Estimates, from a fitted model

Columns: ML-estimated hardness [GPa]; ML-estimated Young's modulus [GPa]; ML-estimated formation enthalpy [eV atom⁻¹]
Mo3Al2, 9.7 282 -0.25
Ba5Al6O14, 5.9 103 -3.39
Pd2AlTe2, 2.98 62 -0.59
Nd1.75Mg4.25, 1.75 55 -0.15
MnIr2, 4.58 372 -0.21
ordered Zr0.2Ti0.8C, 28.0 432 -0.97
Ir2B, 10.3 269 -0.13
NiAs0.99Si0.01Rh, 2.27 163 -0.45
BaSbTe, 1.94 49.4 -1.26
CsGdSe2, 1.52 53 -1.98
SrErMnAgS4, 2.49 74 -1.62
Hf2NiP4, 8.9 196 -0.99
Cd4Ge, 1.29 40.1 0.02
TaCo2Ni, 6.6 279 -0.24
DyZr2O, 4.81 145 -1.59
Nd0.48Ho0.52 [R-3m], 0.53 51 -0.07